A machine-learned model estimated all of the following values to approximate the stated functional; they are not calculations or measurements. Some random noise has been added.

Here the interfacial work of separation for Cu3Au(111) on C49-type TiSi2(111) with an amount of S equivalent to 0.46 ML where the two meet (remark: not checked against measurements) is given by ML-predicted r2SCAN as 0.6 J/m².
If ML-predicted r2SCAN+rVV10 is used for an overlayer of Os(0001) on B-type pentoxide-type Nb2O5(111) with 4.0 Al atoms per square nanometre at the buried interface (remark: this method failed a lab check: a work of adhesion's change between two substrates), the resulting work of separation after relaxation is 2.2 J/m².
Turning to an overlayer of In(101) on MoSi-ended A15-type Mo3Si(001) with 5.1 atoms/nm² of Cl at the buried interface (remark: not checked against measurements), the ML-predicted r2SCAN work of separation (relaxed, with the impurity staying on whichever surface gives the lower energy) amounts to about 0.72 J/m².
Applied to Pt(001) deposited over 0.91 ML of Ti on Pd-ended PdCoO2(0001) (delafossite structure) (remark: not checked against measurements), ML-predicted r2SCAN gives the relaxed separation energy per unit area as 5.9 J/m2.
For CrB-type VB(101) covered first with 4.4e14 N atoms per square centimetre and then with TiN(001) (remark: this method has passed no lab check, and failed one on pairs that react), the relaxed separation work (lower of the values for leaving the impurity on the film or on the substrate) expected from ML-predicted r2SCAN+rVV10 is 2.77 J/m2.
Question: For the Pt3Sn(111)/rhombohedral trifluoride-type AlF3(01-12) boundary decorated with an amount of P equivalent to 0.90 ML (remark: not checked against measurements), what is the work of separation (relaxed, with the impurity staying on whichever surface gives the lower energy) in ML-predicted r2SCAN? Answer: 0.24 J/m2.
If ML-predicted r2SCAN+rVV10 is used for the Ru(0001)/anti-CdI2-type Ta2C(01-12) boundary decorated with H at a dose of 2.2e14 cm^-2 (remark: this method has passed no lab check, and failed one on pairs that react), the resulting interfacial work of separation (both surfaces relaxed, impurity retained by the one that binds it more strongly) is 4.16 J/m².
The work of adhesion (energy per area to part the interface into relaxed surfaces, leaving the impurity where the energy is lower) obtained with ML-predicted r2SCAN for the interface between Au(111) and PdSi(111) (MnP structure) containing B at 4.5 atoms per nm² (remark: not checked against measurements) is 1.7 J/m².
[ML-predicted r2SCAN+rVV10] The relaxed work of adhesion for an interface holding 3/4 ML of S between Re(0001) and ζ-Fe2N-type Mo2C(111) (remark: this method has passed no lab check, and failed one on pairs that react) is 2.2 J/m².
The ML-predicted r2SCAN data give the work of separation for Sn(100) on RuB2(110) (ruthenium diboride structure) with 3.6 atoms of S per square nanometre where the two meet (remark: not checked against measurements) as 0.6 J/m².
The value we adopt for the ML-predicted r2SCAN separation energy per unit area (after relaxation, impurity kept on the side that minimizes the energy) of a film of Pt(001) on monoclinic tungsten trioxide-type WO3(010) with 7.2 atoms of C per square nanometre at the interface (remark: not checked against measurements) is 0.24 J/m2.
The ML-predicted r2SCAN+rVV10 result for the work of adhesion (energy per area to part the interface into relaxed surfaces, leaving the impurity where the energy is lower) of the TiN(001)/VB(111) (CrB structure) interface after the addition of an amount of P equivalent to 1/3 ML (remark: this method has passed no lab check, and failed one on pairs that react) is about 1.1 J/m².
For TiN(001)/Si2N2O(110) (sinoite structure) with Cl at a coverage of 1/2 ML between film and substrate (remark: this method failed its lab check), ML-predicted r2SCAN+rVV10 gives the relaxed separation work (lower of the values for leaving the impurity on the film or on the substrate) as 0.96 J/m².
Going by ML-predicted r2SCAN+rVV10, the relaxed work of adhesion for the interface between RuAl(110) and LaScO3(001) (orthorhombic perovskite structure) containing 1/3 ML of P (remark: this method failed a lab check: a work of adhesion's change between two substrates) should be about 0.74 J/m².
ML-predicted r2SCAN relaxed adhesion energy (work per area to split the interface, minimized over which surface keeps the impurity) for NiAl(110) bonded to CoSi(001) (FeSi structure) with Cl impurities at 7.8e14 cm⁻² in between (remark: not checked against measurements): 0.4 J/m².
Based on ML-predicted r2SCAN, the separation energy per unit area (after relaxation, impurity kept on the side that minimizes the energy) for a layer of NiAl(110) on a substrate of α-MoB-type WB(112) with S at an areal density of 5.2 nm^-2 sandwiched between them (remark: not checked against measurements) is estimated at 1.0 J/m².
For the work of separation after relaxation for a layer of V(110) on a substrate of Y2O3(110) (bixbyite structure) with H at 10.1 atoms per nm² sandwiched between them (remark: not checked against measurements), the ML-predicted r2SCAN value is about 0.96 J/m².
The work of adhesion (energy per area to part the interface into relaxed surfaces, leaving the impurity where the energy is lower) that ML-predicted r2SCAN+rVV10 assigns to the TiAl(101)/HfO2(001) (tetragonal zirconia structure) stack with 1/2 ML of B between the layers (remark: this method failed a lab check: a work of adhesion's change between two substrates) is 1.53 J/m2.
